{"compound": "Ge3Si13", "space_group": "P1", "system": "Al on Ge's site", "method": "an ML model of the study of a defect (r²SCAN, against HSE06's band edges)", "remark": "further charges may be stable", "E_form (mid-gap Fermi level, growth conditions favoring the defect) [eV]": 0.54}
{"compound": "Rb₂AgInAs₂", "space_group": "#64", "system": "As monovacancy (VAs), under the most favorable growth conditions for the defect", "method": "ML-r²SCAN+rVV10 with HSE06 band edges", "remark": "further charges may be stable", "formation energy ΔE_f with the Fermi level at the center of the bandgap [eV]": 1.16}
{"compound": "Be₄SeS₃", "space_group": "#186", "system": "I-on-S substitution (IS)", "method": "an ML model of the study of a defect (r²SCAN, against HSE06's band edges, with one trapped carrier's self-interaction removed)", "remark": "further charges may be stable", "E_form (mid-gap Fermi level, growth conditions favoring the defect) [eV]": 1.97}
{"compound": "Cs₃BiO", "space_group": "#144", "system": "interstitial H atom (Hᵢ)", "method": "an ML model of the study of a defect (r²SCAN+rVV10, against HSE06's band edges)", "remark": "further charges may be stable", "E_form (mid-gap Fermi level, growth conditions favoring the defect) [eV]": 0.76}
{"compound": "LaYSe₃", "space_group": "#63", "system": "interstitial Y (Yᵢ), under the most favorable growth conditions for the defect", "method": "ML-r²SCAN+rVV10 with HSE06 band edges", "remark": "further charges may be stable", "formation energy ΔE_f with the Fermi level at the center of the bandgap [eV]": 0.60}
{"compound": "Ca₆Bi₂AsP", "space_group": "#14", "system": "O-on-As substitution (OAs), under the most favorable growth conditions for the defect", "method": "ML-r²SCAN+rVV10 with HSE06 band edges", "remark": "further charges may be stable", "formation energy ΔE_f with the Fermi level at the center of the bandgap [eV]": 1.35}
{"compound": "CaZr2TeO8", "space_group": "Cmmm", "system": "F on O's site, in the growth that favours it most", "method": "ML-r²SCAN with HSE06 band edges", "remark": "further charges may be stable", "formation energy ΔE_f with the Fermi level at the center of the bandgap [eV]": 0.21}
{"compound": "Li₂Mg₂(SO₄)₃", "space_group": "#60", "system": "F-on-O substitution (FO), under the most favorable growth conditions for the defect", "method": "ML-r²SCAN with HSE06 band edges", "remark": "further charges may be stable", "formation energy ΔE_f with the Fermi level at the center of the bandgap [eV]": 1.44}
{"compound": "Ca₂SeS", "space_group": "#187", "system": "Sb-on-S substitution (SbS)", "method": "an ML model of the study of a defect (r²SCAN+rVV10, against HSE06's band edges, with one trapped carrier's self-interaction removed)", "remark": "further charges may be stable", "E_form (mid-gap Fermi level, growth conditions favoring the defect) [eV]": 1.08}
{"compound": "Zr₂FeNiSb₂", "space_group": "#122", "system": "interstitial Zn atom (Znᵢ)", "method": "an ML model of the study of a defect (r²SCAN, against HSE06's band edges)", "remark": "further charges may be stable", "E_form (mid-gap Fermi level, growth conditions favoring the defect) [eV]": 2.57}
{"compound": "K₂Sc₂US₆", "space_group": "#12", "system": "K monovacancy (VK), under the most favorable growth conditions for the defect", "method": "ML-r²SCAN+rVV10 with HSE06 band edges", "remark": "further charges may be stable", "formation energy ΔE_f with the Fermi level at the center of the bandgap [eV]": 0.31}
{"compound": "gallium nitride", "space_group": "#186", "system": "La-on-Ga substitution (LaGa), under the most favorable growth conditions for the defect", "method": "ML-r²SCAN with HSE06 band edges", "remark": "further charges may be stable", "formation energy ΔE_f with the Fermi level at the center of the bandgap [eV]": 2.72}